Estimated by a model fitted to DFT

HfO2 (hafnium(IV) oxide) (P2_1/c, #14), oxygen-vacancy-assisted migration of oxygen-site carbon, monoclinic, doubly negative by estimated r²SCAN → migration barrier 3.12 eV
In2O3 (diindium trioxide) (Ia-3, #206), indium-vacancy-assisted migration of indium-site niobium, bixbyite, singly negative by ML-predicted r²SCAN → migration barrier 3.13 eV
Sc2O3 (Ia-3), Lu migration by the interstitial mechanism, bixbyite, charge +3 by ML-estimated HSE06 → migration barrier 2.22 eV
Al2O3 (aluminum(III) oxide) (C2/m, #12), iron hopping between interstitial positions, θ-phase, net charge 0 by ML-predicted r²SCAN → migration barrier 0.15 eV
BeO (beryllium monoxide) (P6_3mc, #186), niobium hopping between interstitial positions, wurtzite, doubly positive by ML-estimated r²SCAN → migration barrier 2.02 eV
C (carbon) (Fd-3m, #227), iron hopping between interstitial positions, diamond-cubic, net charge 0 by ML-estimated r²SCAN → migration barrier 1.43 eV
ZrO2 (zirconium(IV) oxide) (P2_1/c, #14), oxygen-vacancy-assisted migration of oxygen-site iodine, monoclinic, singly positive by ML-estimated r²SCAN → migration barrier 2.8 eV
GaN (gallium mononitride), hydrogen hopping between interstitial positions, singly negative by estimated HSE06 → migration barrier 1.67 eV
Cu2O (Pn-3m), Zn migration by the interstitial mechanism, cuprite, charge 0 by surrogate HSE06 → migration barrier 0.45 eV
SiC (carborundum) (P6_3mc, #186), silicon-vacancy-assisted migration of silicon-site zinc, 4H, net charge -4 by estimated r²SCAN → migration barrier 3.58 eV
BAs (boron monoarsenide) (F-43m, #216), boron-vacancy-assisted migration of boron-site silver, zinc-blende, net charge 0 by estimated r²SCAN → migration barrier 3.13 eV
BN (boron nitride) (F-43m, #216), boron-vacancy-assisted migration of boron-site niobium, zinc-blende, singly negative by surrogate HSE06 → migration barrier 3.86 eV
YOF (R-3m), Na migration by the interstitial mechanism, rhombohedral, charge +1 by surrogate r²SCAN → migration barrier 1.75 eV
InGaAs2 (P-4m2, #115), selenium hopping between interstitial positions, ordered zinc-blende, doubly negative by surrogate r²SCAN → migration barrier 0.88 eV
GaAs (gallium monoarsenide), tin hopping between interstitial positions, net charge +4 by ML-r²SCAN → migration barrier 1.78 eV
GeO2 (germanium(IV) oxide) (P4_2/mnm, #136), bromine hopping between interstitial positions, rutile, singly positive by ML-predicted HSE06 → migration barrier 0.66 eV